These calculated values have been blurred a little, so none is exact.

Result for P-doped a-Ti0.50(Si,Ge)0.50/Si0.5Ge0.5 contact sample 6 (dopant on Si site 3, layer 1, coordination: 4 Ti + 2 Si), approximate HSE06 + SOC level, segregation energy relative to the bulk: -1.91 eV.
This section concerns B substituting for Ge in an amorphous Ti0.33(Si,Ge)0.67 contact film on Si0.5Ge0.5 (sample 2, site 4, 4 Ti and 3 Si neighbors), whose segregation energy relative to the bulk in approximate HSE06 + SOC is -0.80 eV.
Our approximate HSE06 + SOC estimate of the segregation energy relative to the bulk for In for Si in plane 2 (site 2, with 2 Ge and 2 Si as neighbours) at a contact of amorphous Ni0.50(Si,Ge)0.50 on Si0.5Ge0.5, sample 1 is about -0.75 eV.
In the approximate HSE06 (VASP, unrelaxed) description of B substituting for Si in atomic layer 1 of the interface between amorphous Co0.50Si0.50 and Si (site 3, coordinated by 3 Co and 2 Si, sample 4), the segregation energy relative to the bulk is -0.74 eV.
Note that the approximate r2SCAN (VASP, relaxed) segregation energy relative to the bulk for Sn for Si in plane 5 (site 1, with 4 Si as neighbours) at a contact of amorphous Ti0.50Si0.50 on Si, sample 1 is about 0.11 eV.
The segregation energy relative to the bulk obtained with approximate HSE06 + SOC (Ansatz) for a-Ti0.50Si0.50/Si interface model 1 with In_Si in plane 3 (site 2, 4 Si in the first shell) is -0.6 eV.
For the Al-for-Ge substitution at site 4 in plane 2 of the a-Ti0.33(Si,Ge)0.67-on-Si0.5Ge0.5 contact (coordination 1 Ti + 3 Ge + 1 Si, sample 4), approximate r2SCAN (VASP, relaxed) gives the segregation energy relative to the bulk as -0.76 eV.
For reference, the approximate r2SCAN (VASP, relaxed) segregation energy relative to the bulk for Sn substituting for Si in atomic layer 2 of the interface between amorphous Ni0.50Si0.50 and Si (site 4, coordinated by 1 Ni and 4 Si, sample 2) is 0.06 eV.
In this work, the segregation energy relative to the bulk for Ga for Ge in plane 5 (site 3, with 1 Ge and 3 Si as neighbours) at a contact of amorphous Ti0.33(Si,Ge)0.67 on Si0.5Ge0.5, sample 4 at the approximate r2SCAN (VASP, relaxed, force limit: 0.02, k points: 6) level is -0.2 eV.
For a system consisting of the carbon dopant replacing silicon at film site 3, next to 5 Ti and 2 Si atoms, in sample 3 of an amorphous Ti0.50Si0.50 contact to silicon, the approximate r2SCAN (VASP, relaxed) segregation energy relative to the bulk is -1.30 eV.
Approximate HSE06 + SOC segregation energy relative to the bulk for a substitutional gallium impurity at the a-Ti0.50(Si,Ge)0.50-on-Si0.5Ge0.5 contact (sample 13, atomic plane 2, Si site 1, first shell of 1 Ge and 3 Si): about -0.38 eV.
Approximate r2SCAN (VASP, unrelaxed) segregation energy relative to the bulk for Ga for Si in plane 4 (site 1, with 2 Ge and 2 Si as neighbours) at a contact of amorphous Ti0.50(Si,Ge)0.50 on Si0.5Ge0.5, sample 14: about -0.12 eV.
For B substituting for Si in atomic layer 2 of the interface between amorphous Ti0.50Si0.50 and Si (site 4, coordinated by 1 Ti and 4 Si, sample 7), the segregation energy relative to the bulk expected from approximate HSE06 (Ansatz, unrelaxed) is about -0.4 eV.
The predicted segregation energy relative to the bulk for the antimony dopant replacing silicon at film site 13, next to 5 Ti and 4 Si atoms, in sample 4 of an amorphous Ti0.33Si0.67 contact to silicon, using approximate HSE06 + SOC, is about 0.84 eV.
Here the segregation energy relative to the bulk for the phosphorus dopant replacing silicon at film site 2, next to 4 Co and 2 Si atoms, in sample 1 of an amorphous Co0.50Si0.50 contact to silicon is given by approximate r2SCAN (VASP, unrelaxed, k points: 2, spin: False) as -0.04 eV.
For a-Ti0.50Si0.50/Si interface model 1 with Se_Si in plane 2 (site 1, 4 Si in the first shell), approximate r2SCAN (VASP, relaxed) gives the segregation energy relative to the bulk as -0.95 eV.
Based on approximate HSE06 + SOC, the segregation energy relative to the bulk for the Al-for-Ge substitution at site 4 in plane 3 of the a-Ti0.33(Si,Ge)0.67-on-Si0.5Ge0.5 contact (coordination 1 Ti + 1 Ge + 3 Si, sample 4) is estimated at about -0.78 eV.
Here the segregation energy relative to the bulk for the Ga impurity occupying Si site 3 in layer 2 of an amorphous Ti0.50(Si,Ge)0.50 contact to Si0.5Ge0.5 (2 Ge and 2 Si neighbors, wide sample 6) is given by approximate HSE06 (VASP, unrelaxed) as -0.4 eV.
